Surrogate-model predictions

## tetragonal SrS2 (112) with a FeSi-type PdGa (110) overlayer
ML-estimated r2SCAN+rVV10 results
remark: this method failed a lab check: work of separation
work of interfacial separation: 1 J/m2

## TaN (10-11) [P-6m2] with an orthorhombic Pd3Te2 (021) overlayer
ML-estimated r2SCAN+rVV10 results
work of interfacial separation: 3.4 J/m2